Learned estimates of DFT results for possibly hypothetical materials.

- BaLa2Zn9 [#141]: ML-r2SCAN meta-GGA estimated E_gap 0.0 eV